Estimates, from a fitted model

# ML-estimated Debye temperature [K]; ML-estimated linear thermal expansion coefficient [10⁻⁶/K]; ML-estimated Hill shear modulus [gigapascals]; ML-estimated coefficient of thermal conductivity [W/(m K)]; ML-estimated bulk modulus [GPa]
Zr2Ni0.17Co0.83 | 240 12 27 6.5 104
SrCa2As2 | 270 15 24 3.4 38.0
P1 Pd5 Si1 | 290 13 52 22 172
NaTe3.81Ir2Se0.19 | 160 15 21 3.5 58
La0.1Nd0.9Ni0.72Bi2.14 | 190 15 30 9 74
Cd13 Ce3 Rh4 | 200 15 33 21 81
Mg2Te4As3Pt3Se3 | 190 11 22 1.4 58
C1 Mn6 O13 Te3 | 340 13 30 1.6 77
Al2Cu0.2Ni0.8O4 | 690 7.3 90 7.8 204
As1 F1 Sr1 Zn1 | 320 17 34 2.3 62
As6 Cr1 Pd1 | 290 12 43 2.7 87
Ce1 Hg1 O3 | 280 9 40 2.6 118
ZnInAlTeS3 (P1) | 260 8 23 1.8 43.6
Cu1 Pd2 | 290 13 47 90 173
Nb0.86Fe0.14 | 330 7.8 54 25 190
Fe0.6Cr0.4Sb2 | 280 14 51 2.1 84
CeCu0.46In1.54 | 200 15 31 3.6 61
Ba3 Na1 O12 Ru4 | 380 13 54 1.7 141
Ba0.42Ni4Sb6.35Si5.65 | 330 11 47 16 88
CoBiS | 290 12 52 3.3 100
Zr2Ni0.08Fe0.92 | 260 10 25 10 107
Ge3 Pt1 Tm1 | 260 12 47 14 115
Pr0.98Sb0.162Bi0.648Te1.21 | 190 15 29 6.5 57
Mn1.78Sn2.22 | 280 18 41 7.9 66